| formula | symmetry | system | functional | result |
|---|---|---|---|---|
| Ge$_{2}$B$_{2}$O$_{7}$ | C2/m, no. 12 | - | ML-r²SCAN | mean lattice thermal conductivity with one isotope of each element at 300 K by the Boltzmann equation in r2SCAN 13 W/(m K) |
| KCdSnNbO$_{6}$ | Cm, no. 8 | temperature: 300 | ML-r²SCAN | mean lattice thermal conductivity with one isotope of each element at 300 K by the Boltzmann equation in r2SCAN 3.2 W/(m K) |
| K$_{2}$AgGe$_{3}$Rh$_{3}$Se$_{12}$ | P1, no. 1 | at 300 K | ML-r²SCAN | isotopically pure lattice thermal conductivity 0.8 W/(m K) |
| ordered Zn$_{2}$Se$_{0.5}$S$_{2.5}$ | C2/m, no. 12 | at 300 K | ML-r2SCAN+rVV10 | isotopically pure lattice thermal conductivity 5 W/(m K) |
| Na$_{2}$Sc$_{2}$ZrS$_{6}$ | C2/m, no. 12 | at 300 K | ML-r²SCAN | isotopically pure lattice thermal conductivity 2.9 W/(m K) |
| BaMg$_{2}$F$_{6}$ | Pnma, no. 62 | at 300 K | ML-r²SCAN | isotopically pure lattice thermal conductivity 2.7 W/(m K) |
| LiAl$_{2}$AgAs$_{4}$ | P$\bar{4}$2$_{1}$m, no. 113 | - | ML-r2SCAN+rVV10 | mean lattice thermal conductivity with one isotope of each element at 300 K by the Boltzmann equation in r2SCAN 3.0 W/(m K) |
| Ho$_{3}$CuGeS$_{7}$ | P6$_{3}$, no. 173 | at 300 K | ML-r²SCAN | isotopically pure lattice thermal conductivity 1.8 W/(m K) |
| ZrGe$_{16}$Pt$_{7}$S$_{48}$ | Cm, no. 8 | temperature: 300 | ML-r²SCAN | mean lattice thermal conductivity with one isotope of each element at 300 K by the Boltzmann equation in r2SCAN 11 W/(m K) |
| Sr$_{3}$Ca$_{9}$H$_{16}$O$_{4}$ | Cmcm, no. 63 | - | ML-r2SCAN+rVV10 | mean lattice thermal conductivity with one isotope of each element at 300 K by the Boltzmann equation in r2SCAN 5 W/(m K) |
| ordered MoTe$_{0.5}$Se$_{1.5}$ | Pbcm, no. 57 | temperature: 300 | ML-r2SCAN+rVV10 | mean lattice thermal conductivity with one isotope of each element at 300 K by the Boltzmann equation in r2SCAN 23 W/(m K) |
| neptunium diselenide (NpSe$_{2}$) | C2/m, no. 12 | temperature: 300 | ML-r²SCAN | mean lattice thermal conductivity with one isotope of each element at 300 K by the Boltzmann equation in r2SCAN 4 W/(m K) |